Properties predicted by machine learning for real and hypothetical materials (not first-principles results):

According to ML-DFT (r2SCAN), Sn19Te19Se26S36 glass (at.%) (remark: a learned potential made the glass) has a static dielectric constant ε_0 of 14.1.
According to ML-r2SCAN+rVV10, the (0001) surface of K2Ca6Te9 [P-3m1] has a surface formation energy of 0.29 J m-2.
According to ML-DFT (r2SCAN), CaTi2Nb4N10 [Cm, No. 8] has an E_f of -1.27 eV per atom.
According to ML-DFT (r2SCAN), amorphous Si0.82La0.11Mg0.07O1.141N0.489 (remark: a learned potential made the glass) has an estimated electronic band gap taking tail states into account of 3.41 eV.
At the ML-r2SCAN+D3 level, Ga12Ge22As27S39 glass (at.%) (remark: a learned potential made the glass) shows an estimated band gap (tail states excluded) of 1.61 eV.
According to ML-HSE06 + spin-orbit coupling, an In0.0625Al0.5625Ga0.375As/Ga0.5625In0.4375Sb heterostructure grown on GaSb(001) (remark: this method failed a lab check) has a conduction band offset of the second layer with respect to the first layer of 0.16 eV.
According to ML-r2SCAN+rVV10, VH2Br5 [C2/c, No. 15] has a valence-band hole effective mass of 5.8 m0.
At the ML-r2SCAN+rVV10 with HSE06 band edges level, the Cu(001)/orthorhombic perovskite-type CaTiO3(100) interface shows an n-type Schottky barrier height of 0.18 eV.
According to ML-r2SCAN+rVV10 with HSE06 band edges, the cubic MgSe(100)/tetragonal ZnGeP2(101) interface, fit 3 has a valence band offset of the film with respect to the substrate of -0.75 eV.
According to ML-DFT (r2SCAN), Fr2Rb3TbAgF10 [C2/c] has an effective mass of electrons of 10.6 m0.
At the ML-r2SCAN+rVV10 level, Bi2Te3 monolayer contacted by Cd(0001) shows a rigid work of separation of 0.47 J m-2.
At the ML-r2SCAN+rVV10 with HSE06 band edges level, the TiO2(112) (I4_1/amd)/cubic La2Hf2O7(110) interface shows a valence band offset of the film with respect to the substrate of -0.47 eV.
At the ML-r2SCAN+rVV10 level, melt-quenched amorphous lanthanum calcium titanium oxide (La$_{0.5}$Ca$_{0.28}$Ti$_{0.22}$O$_{1.47}$) (remark: a learned potential made the glass) shows an E-modulus of 81 GPa.
At the ML-r2SCAN+rVV10 level, amorphous Mg53Hf41La6 oxide (remark: a learned potential made the glass) shows a formation energy per atom of -3.36 eV per atom.
At the ML model of the study of adsorption in HSE06+D4 (starting from r2SCAN+rVV10's structures) level, the (01-12) surface plane of GaSO3Cl2F [P3m1, No. 156] shows an energy of adsorption of CO from the D4-corrected HSE06 hybrid functional of -0.42 eV.
According to ML-DFT (r2SCAN), the (113) surface of Fe5Pt3C [P4/mmm] has a vacuum work function of 4.83 eV.